Surrogate-model predictions

| Compound | Symmetry | System | Method | Remark | Result |
|---|---|---|---|---|---|
| GaN | P63mc | Zr migration by the vacancy mechanism, wurtzite, on Ga's site, paired with a vacancy of Ga, charge -2 | ML-estimated r2SCAN meta-GGA | - | migration barrier 2.38 eV |
| wurtzite aluminum nitride | - | cobalt interstitial adjacent to the hydrogen interstitial (Co(i)–H(i)) | ML-estimated HSE06 hybrid DFT | shallow levels aren't counted | trap level Et − Ev (+2/0) 2.63 eV |
| bixbyite indium(III) oxide | Ia-3 | lutetium atom occupying an indium lattice site adjacent to a selenium atom occupying an oxygen lattice site (LuIn–SeO) | ML-predicted HSE06 hybrid DFT | - | Eb (isolated defects minus complex) for Lu(In)^{0} + Se(O)^{+2} -> (Lu(In)–Se(O))^{+2} 0.04 eV |
| monoclinic hafnia | P21/c | B(i) diffusion, singly negative | estimated r2SCAN meta-GGA | - | migration barrier 1.88 eV |
| hexagonal boron nitride | - | carbon atom occupying a boron lattice site adjacent to the sodium interstitial (C(B)–Na(i)) | ML-predicted HSE06 hybrid DFT | - | Eb (isolated defects minus complex) for C(B)^{0} + Na(i)^{0} -> (C(B)–Na(i))^{0} 1.86 eV |
| hexagonal La2O3 | P-3m1 | vacancy of La next to interstitial C | ML-predicted HSE06 hybrid DFT | shallow levels aren't counted | trap level Et − Ev (+3/+1) 0.88 eV |
| monoclinic gallium(III) oxide | - | beryllium interstitial adjacent to the nitrogen interstitial (Be(i)–N(i)) | surrogate HSE06 hybrid DFT | - | Eb (isolated defects minus complex) for Be(i)^{+2} + N(i)^{+1} -> (Be(i)–N(i))^{+3} -0.4 eV |
| ZB indium phosphide | - | lithium atom occupying an indium lattice site adjacent to a zirconium atom occupying an indium lattice site (LiIn–ZrIn) | surrogate HSE06 hybrid DFT | shallow levels aren't counted | trap level Et − Ev (0/-1) 0.11 eV |
| m-zirconium dioxide | - | chlorine atom occupying an oxygen lattice site adjacent to a molybdenum atom occupying a zirconium lattice site (ClO–MoZr) | ML-predicted HSE06 hybrid DFT | shallow levels aren't counted | trap level Et − Ev (0/-1) 4.76 eV |
| zinc blende ZnTe | F-43m | Co(i) diffusion, doubly positive | ML-r2SCAN meta-GGA | - | migration barrier 0.46 eV |
| zinc-blende SiGe | F-43m | Hf on Ge's site next to P on Ge's site, an ordered alloy | estimated HSE06 hybrid DFT | - | Eb (isolated defects minus complex) for EF at the VBM 0.13 eV |
| ZrSiO4 | I41/amd | As migration by the interstitial mechanism, zircon-type, charge -1 | ML-predicted r2SCAN meta-GGA | - | migration barrier 0.62 eV |
| IGZO (InGaZnO4) | P2/m | gallium self-interstitial adjacent to the vanadium interstitial, ordered mixed crystal | ML-estimated HSE06 hybrid DFT | - | Eb (isolated defects minus complex) for Ga(i)^{+1} + vanadium(i)^{0} + e⁻ -> (Ga(i)–vanadium(i))^{0} 1.08 eV |
| magnesium oxide (MgO) | Fm-3m | copper atom occupying a magnesium lattice site adjacent to a gallium atom occupying a magnesium lattice site (CuMg–GaMg) | ML-predicted HSE06 hybrid DFT | - | Eb (isolated defects minus complex) for EF at midgap 0.16 eV |
| wurtzite beryllium oxide | P63mc | molybdenum atom occupying a beryllium lattice site adjacent to the nickel interstitial (Mo(Be)–Ni(i)) | ML-estimated HSE06 hybrid DFT | shallow levels aren't counted | trap level Et − Ev (+3/+2) 2.45 eV |
| diamond-cubic germanium | - | substitutional gallium adjacent to substitutional magnesium (GaGe–MgGe) | surrogate HSE06 hybrid DFT | - | Eb (isolated defects minus complex) for EF at the VBM -0.08 eV |
| diamond cubic silicon | Fd-3m | substitutional sulfur adjacent to the copper interstitial (S(Si)–Cu(i)) | ML-HSE06 hybrid DFT | - | Eb (isolated defects minus complex) for S(Si)^{0} + Cu(i)^{+1} -> (S(Si)–Cu(i))^{+1} 0.94 eV |
| bixbyite scandia | - | carbon atom occupying a scandium lattice site adjacent to a lithium atom occupying a scandium lattice site (CSc–LiSc) | ML-estimated HSE06 hybrid DFT | shallow levels aren't counted | trap level Et − Ev (-1/-3) 4.7 eV |
| disilicon dinitride oxide (Si2N2O) | Cmc21 | iron interstitial adjacent to the silicon self-interstitial (Fe(i)–Si(i)) | ML-estimated HSE06 hybrid DFT | - | Eb (isolated defects minus complex) for EF at the CBM 0.7 eV |
| 2H-tungsten diselenide | - | gallium atom occupying a tungsten lattice site adjacent to the hydrogen interstitial (Ga(W)–H(i)) | ML-HSE06 hybrid DFT | shallow levels aren't counted | trap level Et − Ev (0/-1) 0.21 eV |
| rutile germania | - | silicon atom occupying a germanium lattice site adjacent to an yttrium atom occupying a germanium lattice site (SiGe–YGe) | surrogate HSE06 hybrid DFT | - | Eb (isolated defects minus complex) for Si(Ge)^{0} + Y(Ge)^{0} -> (Si(Ge)–Y(Ge))^{0} 0.32 eV |
| 3C-silicon carbide | F-43m | chlorine atom occupying a carbon lattice site adjacent to a phosphorus atom occupying a silicon lattice site (ClC–PSi) | surrogate HSE06 hybrid DFT | shallow levels aren't counted | trap level Et − Ev (+1/0) 2.14 eV |
| hafnon (hafnium silicate) | - | aluminum atom occupying a hafnium lattice site adjacent to a tellurium atom occupying an oxygen lattice site (AlHf–TeO) | surrogate HSE06 hybrid DFT | - | Eb (isolated defects minus complex) for neutral pair from neutral constituents 2.84 eV |
| ZB gallium arsenide | - | tin atom occupying a gallium lattice site adjacent to a tungsten atom occupying a gallium lattice site (SnGa–WGa) | surrogate HSE06 hybrid DFT | - | Eb (isolated defects minus complex) for neutral pair from neutral constituents 0.37 eV |
| alpha-aluminum oxide | - | lanthanum atom occupying an aluminum lattice site adjacent to the chlorine interstitial (La(Al)–Cl(i)) | estimated HSE06 hybrid DFT | - | Eb (isolated defects minus complex) for La(Al)^{0} + Cl(i)^{0} -> (La(Al)–Cl(i))^{0} 0.6 eV |
| rhombohedral LaAlO3 | R-3c | W on La's site next to Zn on Al's site | ML-estimated HSE06 hybrid DFT | shallow levels aren't counted | trap level Et − Ev (+1/0) 3.22 eV |
| ordered Hf0.5Zr0.5O2 | Pc | manganese atom occupying a hafnium lattice site adjacent to the cobalt interstitial (Mn(Hf)–Co(i)), ordered mixed crystal | estimated HSE06 hybrid DFT | - | Eb (isolated defects minus complex) for neutral pair from neutral constituents 3.59 eV |
| zinc blende cadmium telluride | - | fluorine atom occupying a tellurium lattice site adjacent to a zinc atom occupying a cadmium lattice site (FTe–ZnCd) | estimated HSE06 hybrid DFT | shallow levels aren't counted | trap depth Ec − Et (+1/-1) 0.04 eV |
| gallium antimonide-I | - | rhenium atom occupying a gallium lattice site adjacent to a silicon atom occupying an antimony lattice site (ReGa–SiSb) | estimated HSE06 hybrid DFT | shallow levels aren't counted | trap level Et − Ev (0/-1) 0.54 eV |
| 2H-molybdenum disulphide | - | magnesium atom occupying a molybdenum lattice site adjacent to a tungsten atom occupying a molybdenum lattice site (MgMo–WMo) | ML-estimated HSE06 hybrid DFT | - | Eb (isolated defects minus complex) for Mg(Mo)^{-2} + W(Mo)^{0} -> (Mg(Mo)–W(Mo))^{-2} -0.05 eV |
| wurtzite ZnO | P63mc | Ge on Zn's site next to I on O's site | ML-estimated HSE06 hybrid DFT | - | Eb (isolated defects minus complex) for Ge(Zn)^{0} + I(O)^{+1} -> (Ge(Zn)–I(O))^{+1} 0.22 eV |
| cuprite copper(I) oxide | Pn-3m | Al(i) diffusion, triply positive | ML-estimated r2SCAN meta-GGA | - | migration barrier 0.7 eV |